Estimates for ideal, clean interfaces

1. trigonal SrZn$_2$P$_2$(0001) with a L21 Co$_2$FeAl(111) overlayer: ML-estimated r2SCAN+rVV10 (remark: this method failed a lab check: work of separation) separation work 3.04 J/m²
2. tetragonal Ba$_2$OTe(001) with a tetragonal NbP(001) overlayer: ML-estimated r2SCAN+rVV10 (remark: this method failed a lab check: work of separation) separation work 1.17 J/m²